Surrogate-model predictions

formula & space group & system & functional & remark & result \\
\hline
α-Al2O3 & - & Hf_Al substitution next to Li on the Al site & ML-HSE06 & shallow levels aren't counted & E(+2/+1) − E_VBM 0.26 eV \\
cubic Y2O3 & Ia-3 & complex of substitutional cadmium on the yttrium sublattice and a Cu_Y substitution & ML-HSE06 & - & charge-neutral pair binding energy 0.98 eV \\
cubic CdTe & - & Te atom at an interstitial site beside Ti substituting for Cd & estimated HSE06 & - & Fermi-level-dependent binding energy at the conduction band's bottom 0.72 eV \\
zincite (ZnO) & - & single In atom replacing Zn next to the Cl_O substitutional defect & ML-predicted HSE06 & - & binding energy (positive if they attract) (Cl_O(+1) + In_Zn(+1) → Cl_O–In_Zn(+2)) -0.79 eV \\
tetragonal SrTiO3 & I4/mcm & interstitial Cr next to interstitial H & ML-estimated HSE06 & - & reaction energy gain for Cr_i(0) + H_i(+1) → Cr_i–H_i(+1) 0.15 eV \\
β-Ga2O3 & - & nearest-neighbor pair of Li in place of one Ga atom and Cl in place of one O atom & ML-predicted HSE06 & - & complex binding energy for total charge +1 1.2 eV \\
monoclinic HfO2 & - & complex of the Lu_Hf substitutional defect and a single O interstitial at nearest-neighbour separation & surrogate HSE06 & shallow levels aren't counted & 0/-1 level, VBM-referenced 1.22 eV \\
cubic BAs & - & As_B-Sn_B pair & surrogate HSE06 & - & binding energy of the pair in charge state +2 -0.5 eV \\